ML estimates for known or invented materials (not calculations).

ML-r²SCAN+rVV10 predicts that orthorhombic ordered Mg₀.₅Hg₀.₅SnGeS₂ [Pmn2₁, no. 31] has an isotropic average of the lattice thermal conductivity tensor at room temperature without isotopic disorder (phonon Boltzmann equation, r2SCAN meta-GGA) of 1.41 W/(m·K).
ML-r²SCAN+U gives tetragonal MgO₂Sr [I-4m2, no. 119] (temp. 300 K) a κ_lat without phonon-isotope scattering of 9.6 W/(m·K).
ML-DFT-r2SCAN gives CsNF6 [R-3m] (at 300 K) a κ_lat without phonon-isotope scattering of 0.79 W/(m·K).
ML-DFT-r2SCAN gives orthorhombic As₄K₂SiZn₃ [Ibam, no. 72] (temp. 300 K) a κ_lat without phonon-isotope scattering of 1.39 W/(m·K).